Surrogate-model predictions

When an extra Co atom between lattice sites as a nearest neighbour of Te at a site normally held by O in β-Ga2O3 is calculated with ML-HSE06, the stabilization energy of the pair in Te_O(+2) + Co_i(+2) → Te_O–Co_i(+4) is -0.96 eV.